ML-estimated phononic thermal conductivity (ordered AgInSe1.5S0.5): 0.66 W/(m K)
ML-estimated phononic thermal conductivity (GaSc0.8Fe0.2S3): 3.7 W/(m K)